Surrogate-model predictions

compound, functional, remark, work per unit area to separate the interface into two free surfaces [J/m^2]
hexagonal NbN (10-12) on CsCl-type PrHg (110), ML-predicted r²SCAN+rVV10, -, 3.06
CsCl-type PrCd (100) on trigonal MgO2H2 (0001), ML-predicted r²SCAN+rVV10, this method failed a lab check: work of separation, 0.57
tetragonal FePd (001) on MAX-phase Ti2AlN (0001), ML-predicted r²SCAN+rVV10, -, 5.31
cubic LaMg (100) on tetragonal KAlF4 (001), ML-predicted r²SCAN+rVV10, this method failed a lab check: work of separation, 0.12
monoclinic AlGa3N4 (010) [wurtzite (11-20)] on orthorhombic Ta3N5 (110), ML-predicted r²SCAN+rVV10, -, 1.8
hexagonal PdTe (10-10) on tetragonal Cu2ZnGeSe4 (001), ML-predicted r²SCAN+rVV10, this method failed a lab check: work of separation, 0.5
rock-salt TbTe (100) on hexagonal BaAg5 (10-10), ML-predicted r²SCAN+rVV10, -, 1.05
β-Mo2N (001) on cubic BaO (100), ML-predicted r²SCAN+rVV10, this method failed a lab check: work of separation, 1.08
cubic GaSb (100) on cubic PbSe (100), ML-predicted r²SCAN+rVV10, -, 0.71
cubic SrMnO3 (100) on cubic C (100), ML-predicted r²SCAN+rVV10, -, 4.62
Fd-3m YNi2(111) on Pm-3m VTc(111), ML-predicted r²SCAN+rVV10, -, 3.84
hexagonal InGaO3 (0001) on orthorhombic ScAlN2 (100) [wurtzite (11-20)], ML-predicted r²SCAN+rVV10, -, 2.85